Learned estimates of DFT results for real and hypothetical materials (not calculations):

| Formula | Functional | Remark | Ec − EF at the interface [eV] |
|---|---|---|---|
| monolayer SnSe on NbN(100) | ML-r2SCAN+rVV10 with HSE06 band edges | this method failed a lab check | 0.33 |
| single-layer α-In2Se3 (tetrahedral In down)/NbSe2 | ML-r2SCAN+rVV10 with HSE06 band edges | this method failed a lab check | 1.34 |
| monolayer ZrSe2 on Bi(01-12) | ML-r2SCAN+rVV10 with HSE06 band edges | this method failed a lab check | 0.24 |
| monolayer arsenene on Ga(010) | ML-r2SCAN+rVV10 with HSE06 band edges | this method failed a lab check | 0.72 |
| single-layer WSe2/Fe(100) | ML-r2SCAN+rVV10 with HSE06 band edges | this method failed a lab check | 0.50 |
| single-layer ZrS2/In(101) | ML-r2SCAN+rVV10 with HSE06 band edges | this method failed a lab check | 0.28 |
| single-layer WSi2N4/TiC(100) | ML-r2SCAN+rVV10 with HSE06 band edges | this method failed a lab check | 1.39 |
| single-layer α-In2Se3 (octahedral In down)/Ir(110) | ML-r2SCAN+rVV10 with HSE06 band edges | this method failed a lab check | -0.27 |
| single-layer BiOI/VN(100) | ML-r2SCAN+rVV10 with HSE06 band edges | this method failed a lab check | -0.51 |
| monolayer α-In2Se3 (tetrahedral In down) on NiSi2(110) | ML-r2SCAN+rVV10 with HSE06 band edges | this method failed a lab check | 0.57 |
| single-layer SnS2/ZrTe2 | ML-r2SCAN+rVV10 with HSE06 band edges | this method failed a lab check | 0.28 |
| single-layer GeSe/Y(10-10) | ML-r2SCAN+rVV10 with HSE06 band edges | this method failed a lab check | 1.00 |